ML-r2SCAN predicts that the Ta-Nb-Ga compound TaNb5Ga6 (Immm) has a spin-orbit-corrected cohesive energy E_coh of 5.04 eV atom⁻¹.